Surrogate-model predictions

rutile (titanium(IV) oxide), magnesium-for-titanium substitution complexed with a tungsten-for-titanium substitution (Mg<sub>Ti</sub>–W<sub>Ti</sub>) by ML-HSE06 => association energy (Mg<sub>Ti</sub>[-2] + W<sub>Ti</sub>[+1] ⇌ (Mg<sub>Ti</sub>-W<sub>Ti</sub>)[-1], positive means attraction) 0.23 eV
zinc-blende GaAs (F-43m), Cl on As's site next to interstitial Li by ML-estimated HSE06 => association energy (neutral pair from neutral constituents, positive means attraction) 0.28 eV
MgO (Fm-3m), C on O's site next to Hf on Mg's site by estimated HSE06 => association energy (E<sub>F</sub> at the CBM, positive means attraction) 1.19 eV
monoclinic hafnium(IV) oxide (P2<sub>1</sub>/c, No. 14), carbon-for-oxygen substitution complexed with a molybdenum-for-hafnium substitution (C<sub>O</sub>–Mo<sub>Hf</sub>) by ML-HSE06 => association energy (C<sub>O</sub>[+6] + Mo<sub>Hf</sub>[+2] ⇌ (C<sub>O</sub>-Mo<sub>Hf</sub>)[+8], positive means attraction) -2.59 eV
h-BN (P63/mmc), O on N's site next to Ta on B's site by ML-HSE06 => association energy (neutral pair from neutral constituents, positive means attraction) 2.81 eV
bixbyite In2O3 (Ia-3), C on In's site next to Na on In's site by surrogate HSE06 => association energy (E<sub>F</sub> at the CBM, positive means attraction) 1.47 eV
hafnium zirconate (Pc, No. 7), sulfur-for-oxygen substitution complexed with a silicon-for-zirconium substitution (S<sub>O</sub>–Si<sub>Zr</sub>), an ordered alloy by ML-HSE06 => association energy (S<sub>O</sub>[+2] + Si<sub>Zr</sub>[0] ⇌ (S<sub>O</sub>-Si<sub>Zr</sub>)[+2], positive means attraction) 1.99 eV
indium monophosphide, selenium-for-phosphorus substitution complexed with an yttrium-for-indium substitution (Se<sub>P</sub>–Y<sub>In</sub>) by surrogate HSE06 => association energy (Se<sub>P</sub>[+1] + Y<sub>In</sub>[0] ⇌ (Se<sub>P</sub>-Y<sub>In</sub>)[+1], positive means attraction) 0.08 eV
4H-carborundum, magnesium-for-silicon substitution complexed with a chlorine interstitial (Mg<sub>Si</sub>–Cl<sub>i</sub>) by ML-HSE06 => association energy (Mg<sub>Si</sub>[-1] + Cl<sub>i</sub>[+1] ⇌ (Mg<sub>Si</sub>-Cl<sub>i</sub>)[0], positive means attraction) 1.61 eV
gallium mononitride, germanium-for-gallium substitution complexed with a native gallium interstitial (Ge<sub>Ga</sub>–Ga<sub>i</sub>) by surrogate HSE06 => association energy (neutral pair from neutral constituents, positive means attraction) 0.37 eV
C (Fd-3m), interstitial Cu next to interstitial Ni by ML-predicted HSE06 => association energy (Cu<sub>i</sub>[0] + Ni<sub>i</sub>[0] ⇌ (Cu<sub>i</sub>-Ni<sub>i</sub>)[0], positive means attraction) 1.57 eV
2H-moly disulfide (P6<sub>3</sub>/mmc, No. 194), calcium-for-molybdenum substitution complexed with a fluorine interstitial (Ca<sub>Mo</sub>–F<sub>i</sub>) by ML-predicted HSE06 => association energy (neutral pair from neutral constituents, positive means attraction) 1.19 eV
aluminium nitride, germanium-for-aluminum substitution complexed with a selenium-for-nitrogen substitution (Ge<sub>Al</sub>–Se<sub>N</sub>) by ML-estimated HSE06 => association energy (neutral pair from neutral constituents, positive means attraction) 2.4 eV
elemental silicon, sodium interstitial complexed with a nickel interstitial (Na<sub>i</sub>–Ni<sub>i</sub>) by ML-HSE06 => association energy (E<sub>F</sub> at midgap, positive means attraction) 0.06 eV
α-quartz SiO2 (P3221), Te on O's site next to interstitial Fe by ML-estimated HSE06 => association energy (Te<sub>O</sub>[0] + Fe<sub>i</sub>[0] ⇌ (Te<sub>O</sub>-Fe<sub>i</sub>)[0], positive means attraction) 0.76 eV
tetragonal SrTiO3 (I4/mcm), vacancy of Sr next to interstitial Cu by ML-HSE06 => association energy (V<sub>Sr</sub>[-2] + Cu<sub>i</sub>[+3] ⇌ (V<sub>Sr</sub>-Cu<sub>i</sub>)[+1], positive means attraction) 1.8 eV